Estimates for ideal, clean interfaces

crystal & theory & remark & work of separation W$_{sep}$ [J m-2] \\
\hline
Fm-3m Ir2P(110) on Fm-3m Co2FeAl(110) & estimated r2SCAN+rVV10 & - & 4.94 \\
orthorhombic nickel monosilicide (111)/cubic iridium (100) stack & estimated r2SCAN+rVV10 & - & 5.2 \\
orthorhombic calcium titanate (010)/cubic potassium tantalate (110) stack & estimated r2SCAN+rVV10 & - & 0.78 \\
cubic titanium nitride (100)/orthorhombic osmium diphosphide (001) stack & estimated r2SCAN+rVV10 & this method failed a lab check: work of separation & 1.94 \\
marcasite-type nickel diantimonide (101)/cubic silicon (110) stack & estimated r2SCAN+rVV10 & this method failed a lab check: work of separation & 1.8 \\
monoclinic niobium diantimonide (001)/B2 ErMg (111) stack & estimated r2SCAN+rVV10 & - & 2.99 \\
P63/mmc ZrNi3(10-11) on Fddd SrN6(113) & estimated r2SCAN+rVV10 & this method failed a lab check: work of separation & 1.2 \\
orthorhombic Ti$_6$Ge$_5$ (010)/tetragonal niobium arsenide (001) stack & estimated r2SCAN+rVV10 & - & 3.89 \\
fcc platinum (111)/cubic LaNi$_2$ (111) stack & estimated r2SCAN+rVV10 & - & 4.06 \\
orthorhombic silver sulfate (011)/palmierite-type barium orthovanadate (01-12) stack & estimated r2SCAN+rVV10 & - & 1.08 \\
rutile ruthenium dioxide (100)/cubic iron monosilicide (110) stack & estimated r2SCAN+rVV10 & this method failed a lab check: work of separation & 3.93 \\
Fm-3m NbC(100) on P-3m1 Ti2O(01-11) & estimated r2SCAN+rVV10 & - & 2.87 \\
orthorhombic cobalt monoboride (110)/C49 zirconium disilicide (021) stack & estimated r2SCAN+rVV10 & - & 3.51 \\
W(110) on Ta-ended TaB2(0001) (aluminium diboride structure) & estimated r2SCAN+rVV10 & this method has passed no lab check, and failed one on pairs that react & 5.9 \\
yttrium diboride (10−11) with a titanium aluminide (101) overlayer & estimated r2SCAN+rVV10 & this method has passed no lab check, and failed one on pairs that react & 2.77 \\
bcc molybdenum (111)/orthorhombic zirconium digermanide (010) stack & estimated r2SCAN+rVV10 & - & 3.91 \\
tungsten carbide-type tantalum nitride (10−10) with an antimony (0001) overlayer & estimated r2SCAN+rVV10 & this method has passed no lab check, and failed one on pairs that react & 0.51 \\
rock-salt indium monotelluride (100)/CsCl-type HoHg (111) stack & estimated r2SCAN+rVV10 & - & 2.06 \\
molybdenum dioxide (100) with an aluminum (111) overlayer & estimated r2SCAN+rVV10 & this method has passed no lab check, and failed one on pairs that react & 2.01 \\
Fm-3m TaN(100) on P6/mmm LaGa2(0001) & estimated r2SCAN+rVV10 & - & 1.98 \\
Fm-3m HfN(100) on Cmcm TiSi2(021) & estimated r2SCAN+rVV10 & - & 2.25 \\
orthorhombic cobalt digermanide (110)/B2 TbMg (111) stack & estimated r2SCAN+rVV10 & - & 2.96 \\
P-3m1 SrMg2Bi2(10-11) on Fm-3m Li3Sb(100) & estimated r2SCAN+rVV10 & - & 0.93 \\
orthorhombic ZrPtGe (001)/rhombohedral TlErS$_2$ (0001) stack & estimated r2SCAN+rVV10 & this method failed a lab check: work of separation & 1.13 \\